Crystal	Theory	Remark	Young modulus [GPa]
melt-quenched amorphous Hf$_{0.7}$C$_{0.17}$H$_{0.13}$ (mass density 1.996 g cm⁻³)	ML-r2SCAN+rVV10	a learned potential made the glass	115